1. CuYP2S6 (space group P-3c1): ML-r2SCAN+rVV10 shear modulus 14.9 GPa
2. Zn3CdSe4 (space group P-43m), point defect Mg_i: an ML model of the study of a defect (r2SCAN, against HSE06's band edges) (remark: further charges may be stable) defect's formation energy in mid-gap, under the growth that favours it 1.10 eV
3. a-Si22As12Sb11Te33S22: ML-r2SCAN+D3 (remark: a learned potential made the glass) predicted gap without tail states 1.54 eV
4. junction between β-Al1.5In0.25Ga0.25O3 and β-AlGaO3, strained to β-Ga2O3 (−201): an ML model of a dielectric-dependent hybrid with spin–orbit coupling (remark: this method failed a lab check) hole barrier from the first layer into the second 0.01 eV
5. ScCu2Ga/β-Ga2O3 (100): ML-r2SCAN meta-GGA interface energy -2.31 J/m²
6. NbVB4 (space group P6/mmm), (10-12) surface: ML-r2SCAN+rVV10 work function 4.62 eV
7. TaTe2S (space group Cm): ML-r2SCAN+rVV10 predicted band gap 0.00 eV
8. (201) CaSr2Si2O7 surface (space group P-42_1m), from the bulk band edges: ML-r2SCAN meta-GGA ionization energy 6.26 eV
9. a-Si0.72Y0.28O1.86: ML-HSE06 hybrid DFT (remark: a learned potential made the glass) predicted gap with tail states 5.86 eV
10. Ia-3 Ho2O3(100) on P-3m1 SnS2(0001): ML-r2SCAN+rVV10 with HSE06 band edges (remark: 4f levels left out) valence offset (film less substrate) -0.02 eV
11. Pb(111) on SiO2(0001) (quartz structure): ML-r2SCAN+rVV10 with HSE06 band edges electron barrier 1.85 eV
12. (110) AlY3O6 surface (space group Cmc2_1): ML-r2SCAN meta-GGA adsorption energy of Cl by r2SCAN -0.11 eV
13. (201) Ru3NaO6 surface (space group Cm): ML-RPBE adsorption energy of O by RPBE 1.11 eV
14. ScPdP2S6 (space group P-31c), neutral point defect Va_P, in the phosphorus-rich limit: ML-r2SCAN+rVV10 defect formation energy 2.11 eV
15. InLuNaK3Sb6 (space group P-1): ML-HSE06 hybrid DFT predicted band gap 1.15 eV
16. SnSi7O16 (space group Immm): ML-HSE06 hybrid DFT (remark: without LO-TO splitting) top optical phonon 964 cm-1
17. (100) In11CsSb12 surface (space group C2): ML-r2SCAN+rVV10 ionization energy 3.41 eV
18. a-Ge0.46Te0.36Se0.18: ML-r2SCAN with HSE06's shift (remark: a learned potential made the glass; this method failed a lab check) predicted Tauc gap 0.48 eV
19. (10-12) Al2BaGe2 surface (space group P-3m1): ML-r2SCAN meta-GGA surface energy 0.64 J/m2
20. LuVO8Se2 (space group Aem2): ML-r2SCAN meta-GGA predicted band gap 1.53 eV
21. Tb8Te3WO24 (space group P-1): ML-r2SCAN+U (remark: 4f levels left out) predicted band gap 3.33 eV
22. Pd4W (space group R-3m): ML-r2SCAN meta-GGA energy of formation 0.00 eV/atom
23. Ta6Nb3Mo4Ru9Pt2Rh6 (space group I-4m2): ML-r2SCAN meta-GGA energy of formation -0.44 eV/atom
24. Pd4WV (space group P4/mmm): ML-r2SCAN meta-GGA bulk modulus 207 GPa
25. junction between BaGe0.5Hf0.5O3 and YScO3, strained to PrScO3 (001): an ML model of a dielectric-dependent hybrid with spin–orbit coupling (remark: this method failed a lab check) hole barrier from the first layer into the second -0.40 eV
26. BeSi2C2 (space group C2/m): ML-r2SCAN meta-GGA mean electron mass 0.40 m_e
27. PtCoO2 on InGaP2(110): ML-r2SCAN meta-GGA interface energy -1.74 J/m²
28. a-Si0.7Ti0.3O2: ML-r2SCAN+rVV10 (remark: a learned potential made the glass) density 2.53 g/cm³
29. junction between PbTi0.25Hf0.75O3 and LaScO3, strained to Ba0.5Pb0.5Hf0.75Sn0.25O3 (001): an ML model of a dielectric-dependent hybrid with spin–orbit coupling (remark: this method failed a lab check) electron barrier from the first layer into the second 1.90 eV
30. (121) Lu11Te8S8 surface (space group P-4): ML-r2SCAN meta-GGA adsorption energy of F by r2SCAN -2.59 eV
31. a-Ta0.43Ti0.43Pb0.14O2.075: ML-r2SCAN+rVV10 (remark: a learned potential made the glass) Young's modulus 85 GPa
32. Y2Pt3Zn5 (space group Cmc21): ML-r2SCAN meta-GGA plasma frequency 3.65 eV